{"formula": "Rh6C29P36H3", "sg": "P3m1", "case": "(11-20) surface", "xc": "ML-r2SCAN", "surface energy σ [J/m²]": 1.84}
{"formula": "NaRbWO4", "sg": "I-4", "case": "(112) surface", "xc": "ML-r2SCAN", "surface energy σ [J/m²]": 0.31}
{"formula": "KVCl6 (potassium vanadium chloride)", "sg": "R-3, No. 148", "case": "(10-11) facet", "xc": "ML-r2SCAN+rVV10", "surface energy σ [J/m²]": 0.21}
{"formula": "Ca2Pd4CuSb3 (calcium palladium copper antimonide)", "sg": "P-4m2, No. 115", "case": "(112) facet", "xc": "ML-r2SCAN", "surface energy σ [J/m²]": 0.78}
{"formula": "Zr3N2 (zirconium nitride)", "sg": "Pm, No. 6", "case": "(001) facet", "xc": "ML-r2SCAN", "surface energy σ [J/m²]": 2.18}
{"formula": "Ca-Rh-Pd compound Ca2RhPd", "sg": "P-3m1, No. 164", "case": "(0001) facet", "xc": "ML-r2SCAN", "surface energy σ [J/m²]": 0.75}
{"formula": "Ca2Ta9InGa7Ru3", "sg": "Cmmm", "case": "(131) surface", "xc": "ML-r2SCAN", "surface energy σ [J/m²]": 1.74}
{"formula": "Rh2SiSe5(100) surface", "sg": "P-1, No. 2", "xc": "ML-r2SCAN+rVV10", "surface energy σ [J/m²]": 0.41}
{"formula": "MnVW4Se12 (manganese vanadium tungsten selenide)", "sg": "Amm2, No. 38", "case": "(015) facet", "xc": "ML-r2SCAN", "surface energy σ [J/m²]": 0.58}
{"formula": "Ba5SbI4", "sg": "I4/m", "case": "(110) surface", "xc": "ML-r2SCAN+rVV10", "surface energy σ [J/m²]": 0.37}
{"formula": "Y-Ni compound Y2Ni", "sg": "Pnma, No. 62", "case": "(101) facet", "xc": "ML-r2SCAN", "surface energy σ [J/m²]": 1.11}
{"formula": "SrSn2S3", "sg": "Imm2", "case": "(130) surface", "xc": "ML-r2SCAN+rVV10", "surface energy σ [J/m²]": 0.39}
{"formula": "Pd6GaYLa2Ca2(001) surface", "sg": "Immm, No. 71", "xc": "ML-r2SCAN", "surface energy σ [J/m²]": 0.80}
{"formula": "Zn2FePt5", "sg": "P-4m2", "case": "(110) surface", "xc": "ML-r2SCAN", "surface energy σ [J/m²]": 1.89}
{"formula": "Rb8Ca9Pb3O24 (rubidium calcium lead oxide)", "sg": "Fmmm, No. 69", "case": "(113) facet", "xc": "ML-r2SCAN", "surface energy σ [J/m²]": 0.64}
{"formula": "HfMoN (hafnium molybdenum nitride)", "sg": "P-62m, No. 189", "case": "(21-31) facet", "xc": "ML-r2SCAN", "surface energy σ [J/m²]": 2.78}
{"formula": "SrCu2SnTe4 (strontium copper tin telluride)", "sg": "I222, No. 23", "case": "(130) facet", "xc": "ML-r2SCAN", "surface energy σ [J/m²]": 0.21}
{"formula": "Zr-Pd-Zn compound Zr2Pd4Zn3", "sg": "C2/m, No. 12", "case": "(131) facet", "xc": "ML-r2SCAN", "surface energy σ [J/m²]": 1.50}
{"formula": "Al-In compound Al4In", "sg": "I4/m, No. 87", "case": "(101) facet", "xc": "ML-r2SCAN", "surface energy σ [J/m²]": 0.76}
{"formula": "CsBC8", "sg": "P63/mmc", "case": "(0001) surface", "xc": "ML-r2SCAN", "surface energy σ [J/m²]": 0.23}
{"formula": "C7H8O2S(11-1) surface", "sg": "P2_1/c, No. 14", "xc": "ML-r2SCAN+rVV10", "surface energy σ [J/m²]": 0.13}
{"formula": "Sn2Ca3Ba5H15Br2Cl3(102) surface", "sg": "Pnma, No. 62", "xc": "ML-r2SCAN", "surface energy σ [J/m²]": 0.40}
{"formula": "LaBi3O6 (lanthanum bismuth oxide)", "sg": "C2, No. 5", "case": "(100) facet", "xc": "ML-r2SCAN+rVV10", "surface energy σ [J/m²]": 0.47}
{"formula": "ZrRuO4 (zirconium ruthenium oxide)", "sg": "P2/m, No. 10", "case": "(001) facet", "xc": "ML-r2SCAN", "surface energy σ [J/m²]": 1.08}
{"formula": "Li3MgTaO5 (lithium magnesium tantalum oxide)", "sg": "P-1, No. 2", "case": "(01-1) facet", "xc": "ML-r2SCAN", "surface energy σ [J/m²]": 0.95}
{"formula": "Hf2ZnSi (hafnium zinc silicide)", "sg": "P2_1/m, No. 11", "case": "(12-1) facet", "xc": "ML-r2SCAN", "surface energy σ [J/m²]": 1.86}
{"formula": "Ba7ZnSn12O32 (barium zinc tin oxide)", "sg": "Cm, No. 8", "case": "(101) facet", "xc": "ML-r2SCAN", "surface energy σ [J/m²]": 0.89}
{"formula": "CeP2O7(100) surface", "sg": "Pca2_1, No. 29", "xc": "ML-r2SCAN", "surface energy σ [J/m²]": 0.62}
{"formula": "oxovanadium(V) phosphate(11-2) surface", "sg": "Cc, No. 9", "xc": "ML-r2SCAN", "surface energy σ [J/m²]": 0.80}
{"formula": "Y3SeCl3", "sg": "R-3", "case": "(10-14) surface", "xc": "ML-r2SCAN+rVV10", "surface energy σ [J/m²]": 0.44}
{"formula": "GaAlCl6", "sg": "R-3", "case": "(01-12) surface", "xc": "ML-r2SCAN", "surface energy σ [J/m²]": 0.11}
{"formula": "Ba3RaV4O8", "sg": "P4/mmm", "case": "(101) surface", "xc": "ML-r2SCAN", "surface energy σ [J/m²]": 0.92}